Approximate values from a learned model for real and hypothetical materials (not first-principles results).

When the Al₀.₃₁₂₅Ga₀.₆₈₇₅As₀.₇₅P₀.₂₅/Cd₀.₆₈₇₅Mg₀.₃₁₂₅S₀.₇₅Se₀.₂₅ interface, coherently strained to (001)-oriented GaAs is calculated with ML-HSE06 with spin–orbit coupling (remark: this method failed a lab check), the hole barrier from the first layer into the second is 1.25 eV.